# Output of a DFT surrogate for possibly hypothetical materials (not first-principles results)

1. glassy Al-Si-Y-O (cation ratio Al:Si:Y = 64:27:9): ML-r2SCAN with HSE06's shift (remark: a learned potential made the glass; this method failed a lab check) predicted Tauc gap 6.2 eV
2. BaNd2ZnO5 (I4/mcm): ML-r2SCAN+rVV10 K0 135 GPa
3. Hg3BeS4 (I-42m): ML-r2SCAN, quasi-harmonic to first order r2SCAN-calculated average linear thermal expansivity at T = 300 K 7 ×10⁻⁶ K⁻¹
4. AgMg(110) on ThO2(110) (fluorite structure): ML-r2SCAN+rVV10 with HSE06 band edges φBn 2.3 eV